Machine-learning estimates, not calculations

| Compound | Theory | Remark | Result |
|---|---|---|---|
| film of Al (001) on RhSi (110) | estimated r2SCAN+rVV10 | this method has passed no lab check, and failed one on pairs that react | work of separation (WoS) 2.3 J m-2 |
| Y2C3 (100) on ScSb (100) | estimated r2SCAN+rVV10 | - | work of interfacial separation 1.6 J m-2 |
| Na3OCl (100) on Xe (110) | estimated r2SCAN+rVV10 | - | work of interfacial separation 0.2 J m-2 |
| LaMg (100) on SrWO4 (001) | estimated r2SCAN+rVV10 | this method failed a lab check: work of separation | work of interfacial separation 2.2 J m-2 |
| I4/m Ti5Se4(100) on Fm-3m HfO2(110) | estimated r2SCAN+rVV10 | this method failed a lab check: work of separation | work of interfacial separation 1.1 J m-2 |
| Cmcm YGe3(010) on Fm-3m Pt(100) | estimated r2SCAN+rVV10 | - | work of interfacial separation 4.8 J m-2 |
| P-6m2 ZrTe(10-10) on P6/mmm CoSn(0001) | estimated r2SCAN+rVV10 | - | work of interfacial separation 1.2 J m-2 |
| P6/mmm SrPd5(10-10) on Fm-3m HoS(100) | estimated r2SCAN+rVV10 | - | work of interfacial separation 2.4 J m-2 |
| film of CoAl (110) on PdSi (111) | estimated r2SCAN+rVV10 | this method has passed no lab check, and failed one on pairs that react | work of separation (WoS) 3.4 J m-2 |
| I4/mmm Ba2SnO4(001) on F-43m AlP(110) | estimated r2SCAN+rVV10 | - | work of interfacial separation 0.8 J m-2 |
| NdTe (100) on PaAs2 (001) | estimated r2SCAN+rVV10 | - | work of interfacial separation 1 J m-2 |
| Fm-3m Ir(111) on P6/mmm YSi2(10-11) | estimated r2SCAN+rVV10 | - | work of interfacial separation 4 J m-2 |
| Cu3Au (100) on VIr3 (110) | estimated r2SCAN+rVV10 | - | work of interfacial separation 4.1 J m-2 |
| hexagonal BN (0001) on Sc2Se3 (001) | estimated r2SCAN+rVV10 | - | work of interfacial separation 0.3 J m-2 |
| NbSi2 (10-10) on Fe (100) | estimated r2SCAN+rVV10 | - | work of interfacial separation 4.3 J m-2 |
| ScGe (010) on SrBi2Ta2O9 (100) | estimated r2SCAN+rVV10 | this method failed a lab check: work of separation | work of interfacial separation 2.4 J m-2 |
| Fm-3m ErSb(100) on F-43m InP(100) | estimated r2SCAN+rVV10 | this method failed a lab check: work of separation | work of interfacial separation 1.2 J m-2 |
| DyCl3 (001) on perovskite CaSnO3 (010) | estimated r2SCAN+rVV10 | - | work of interfacial separation 0.4 J m-2 |
| Tm (0001) on YVO4 (100) | estimated r2SCAN+rVV10 | this method failed a lab check: work of separation | work of interfacial separation 2.6 J m-2 |
| Fe3O4 (111) on HoTl (111) | estimated r2SCAN+rVV10 | - | work of interfacial separation 3 J m-2 |
| Fm-3m NbN(100) on C2/m TaSb2(001) | estimated r2SCAN+rVV10 | - | work of interfacial separation 2.2 J m-2 |
| MgTe (11-20) on Rb2S3 (010) | estimated r2SCAN+rVV10 | - | work of interfacial separation 0.5 J m-2 |
| Co2AlSi2 (0001) on TaN (10-11) (P-6m2) | estimated r2SCAN+rVV10 | - | work of interfacial separation 3.6 J m-2 |
| BaBiO3 (010) on LaCuOSe (100) | estimated r2SCAN+rVV10 | - | work of interfacial separation 1.4 J m-2 |
| BaPd (010) on PbClF (001) | estimated r2SCAN+rVV10 | this method failed a lab check: work of separation | work of interfacial separation 0.4 J m-2 |
| Pd (100) on BaCu2S2 (101) | estimated r2SCAN+rVV10 | this method failed a lab check: work of separation | work of interfacial separation 2.1 J m-2 |
| AuSn4 (110) on BAsO4 (100) | estimated r2SCAN+rVV10 | this method failed a lab check: work of separation | work of interfacial separation 0.4 J m-2 |
| film of Pb (111) on GaPO4 (01−12) | estimated r2SCAN+rVV10 | this method failed a lab check: a work of adhesion's change between two substrates | work of separation (WoS) 0.3 J m-2 |
| TiSi2 (021) (Cmcm) on Nb3Te (110) | estimated r2SCAN+rVV10 | - | work of interfacial separation 4.4 J m-2 |
| film of Zr (0001) on SrHfO3 (001) | estimated r2SCAN+rVV10 | this method failed a lab check: a work of adhesion's change between two substrates | work of separation (WoS) 2.1 J m-2 |
| KAuO2 (011) on Y2SiO5 (20-1) | estimated r2SCAN+rVV10 | - | work of interfacial separation 0.8 J m-2 |
| I4/mcm Hf2Si(211) on R-3m NaInSe2(01-12) | estimated r2SCAN+rVV10 | this method failed a lab check: work of separation | work of interfacial separation 1.8 J m-2 |